Estimated by a model fitted to DFT

Task: estimate the surrogate r2SCAN+rVV10 result for MgSiAs₂(101) (I4̄2d) on a Ba₃MgNb₂O₉(011̄1) (P3̄m1) substrate.
Answer: separation work 1 J/m^2

Q: What does surrogate r2SCAN+rVV10 give for Cu₁₅Si₄(100) (I4̄3d) on a Nb(110) (Im3̄m) substrate?
A: The separation work is 3.93 J/m^2.

Q: What does surrogate r2SCAN+rVV10 give for P-3m1 Sc2C(0001) on Fm-3m Co2FeAl(110)?
A: The separation work is 3.68 J/m^2.

Q: What does surrogate r2SCAN+rVV10 give for CuAu(101) on TiSi(001) (FeB structure) (remark: this method has passed no lab check, and failed one on pairs that react)?
A: The ideal work of separation (W_sep) is 2.79 J/m^2.

Q: What does surrogate r2SCAN+rVV10 give for CaAg(001) (Cmcm) on a Nb₅Te₄(100) (I4/m) substrate?
A: The separation work is 0.83 J/m^2.

Task: estimate the surrogate r2SCAN+rVV10 result for Ni(110) (Fm3̄m) on a Pt₂Te₃(0001) (R3̄m) substrate.
Answer: separation work 2.18 J/m^2

Q: What does surrogate r2SCAN+rVV10 give for WN(101̄2) (P6̄m2) on a Cr₃C₂(100) (Pnma) substrate?
A: The separation work is 6.33 J/m^2.

Q: What does surrogate r2SCAN+rVV10 give for IrGe₄(101̄1) (P3₁21) on a TiO₂(100) (P4₂/mnm) substrate (remark: this method failed a lab check: work of separation)?
A: The separation work is 0.64 J/m^2.

Task: estimate the surrogate r2SCAN+rVV10 result for HfC(100) (Fm3̄m) on a ThTe(110) (Pm3̄m) substrate.
Answer: separation work 1.6 J/m^2

Q: What does surrogate r2SCAN+rVV10 give for Cmcm CrB(010) on P6/mmm HfB2(0001)?
A: The separation work is 5.59 J/m^2.

Task: estimate the surrogate r2SCAN+rVV10 result for Ta₂C(0001) (P3̄m1) on an InSe(0001) (P6₃/mmc) substrate (remark: this method failed a lab check: work of separation).
Answer: separation work 1.97 J/m^2

Task: estimate the surrogate r2SCAN+rVV10 result for TiAl(101)/MoSi₂(110) (remark: this method has passed no lab check, and failed one on pairs that react).
Answer: ideal work of separation (W_sep) 3.54 J/m^2

Q: What does surrogate r2SCAN+rVV10 give for Y₂BiO₂(103) (I4/mmm) on a BaMg₂P₂(0001) (P3̄m1) substrate (remark: this method failed a lab check: work of separation)?
A: The separation work is 1.03 J/m^2.

Q: What does surrogate r2SCAN+rVV10 give for Sn(101) (I4₁/amd) on a Si₃N₄(112̄0) (P6₃/m) substrate (remark: this method failed a lab check: work of separation)?
A: The separation work is 2.05 J/m^2.

Q: What does surrogate r2SCAN+rVV10 give for LaCu₂(101̄1) (P6/mmm) on an YB₄(100) (P4/mbm) substrate?
A: The separation work is 2.36 J/m^2.

Q: What does surrogate r2SCAN+rVV10 give for SbI₃(0001) (R3̄) on a CaF₂(111) (Fm3̄m) substrate?
A: The separation work is 0.2 J/m^2.